junction between Ge₁₋ₓSnₓ (x = 0.125) and Si₁₋ₓGeₓ (x = 0.5), coherently strained to (001)-oriented Ge / ML-HSE06+SOC (remark: this method failed a lab check) / valence band offset of the first layer with respect to the second layer 0.55 eV
junction between AlₓGa₁₋ₓSb (x = 0.6875) and AlAs, coherently strained to (001)-oriented GaAs / ML-HSE06+SOC (remark: this method failed a lab check) / valence band offset of the first layer with respect to the second layer 1.46 eV
GaAs0.25Sb0.75/InP on GaAs0.25Sb0.75(001) / ML-HSE06+SOC (remark: this method failed a lab check) / valence band offset of the first layer with respect to the second layer 0.84 eV
junction between In₀.₃₁₂₅Ga₀.₆₈₇₅As₀.₁₂₅Sb₀.₈₇₅ and GaAs, coherently strained to (001)-oriented GaAs / ML-HSE06+SOC (remark: this method failed a lab check) / valence band offset of the first layer with respect to the second layer 1.17 eV
junction between Si₁₋ₓGeₓ (x = 0.71875) and Si₁₋ₓGeₓ (x = 0.0625), coherently strained to (110)-oriented AlAs / ML-HSE06+SOC (remark: this method failed a lab check) / valence band offset of the first layer with respect to the second layer 0.38 eV
junction between InₓAl₁₋ₓSb (x = 0.25) and HgₓZn₁₋ₓTe (x = 0.25), coherently strained to (110)-oriented Zn₀.₅Mg₀.₅Te / ML-HSE06+SOC (remark: this method failed a lab check) / valence band offset of the first layer with respect to the second layer 0.31 eV
junction between Hg₀.₃₁₂₅Mg₀.₆₈₇₅S₀.₅₆₂₅Te₀.₄₃₇₅ and ZnTe, coherently strained to (001)-oriented InAs₀.₅P₀.₅ / ML-HSE06+SOC (remark: this method failed a lab check) / valence band offset of the first layer with respect to the second layer -0.67 eV
junction between Zn₀.₉₃₇₅Cd₀.₀₆₂₅Se₀.₆₂₅Te₀.₃₇₅ and In₀.₈₁₂₅Al₀.₁₈₇₅P₀.₆₈₇₅Sb₀.₃₁₂₅, coherently strained to (001)-oriented InP / ML-HSE06+SOC (remark: this method failed a lab check) / valence band offset of the first layer with respect to the second layer -0.57 eV
junction between In₀.₂₅Al₀.₁₂₅Ga₀.₆₂₅As and Cd₀.₃₇₅Mg₀.₆₂₅S₀.₇₅Se₀.₁₂₅Te₀.₁₂₅, coherently strained to (110)-oriented Al₀.₉₃₇₅Ga₀.₀₆₂₅As / ML-HSE06+SOC (remark: this method failed a lab check) / valence band offset of the first layer with respect to the second layer 1.30 eV
AlP/In0.125Al0.875As on Al0.3125Ga0.6875P(001) / ML-HSE06+SOC (remark: this method failed a lab check) / valence band offset of the first layer with respect to the second layer -0.87 eV
junction between CdₓMg₁₋ₓS (x = 0.9375) and Al₀.₅₆₂₅Ga₀.₄₃₇₅As₀.₃₁₂₅Sb₀.₆₈₇₅, coherently strained to (001)-oriented Cd₀.₁₂₅Mg₀.₈₇₅Se / ML-HSE06+SOC (remark: this method failed a lab check) / valence band offset of the first layer with respect to the second layer -1.77 eV
junction between Si₁₋ₓGeₓ (x = 0.9375) and AlAs₁₋ₓPₓ (x = 0.4375), coherently strained to (001)-oriented Si₀.₃₄₃₇₅Ge₀.₆₅₆₂₅ / ML-HSE06+SOC (remark: this method failed a lab check) / valence band offset of the first layer with respect to the second layer 1.40 eV